ML-HSE06+SOC gives GaSb0.3125P0.6875/CdS grown on Ge(110) (remark: this method failed a lab check) a conduction band offset of CdS with respect to GaP0.6875Sb0.3125 of -0.83 eV.
an ML model of the study of a defect (r2SCAN, against HSE06's band edges) predicts that interstitial H in Ca3Bi2Se6 (R-3m) (remark: further charges may be stable) has a defect formation energy (DFE) with EF at the center of the band gap, under defect-favoring growth conditions of 1.36 eV.
ML-r²SCAN predicts that glassy boron-hydrogen (81 at.% B and 19 at.% H, mass density 2.107 g cm⁻³) (remark: a learned potential made the glass) has an ε(0) of 13.2.
ML-HSE06 gives K2Sr2Yb7PRu (P-3m1) an estimated electronic band gap of 0.00 eV.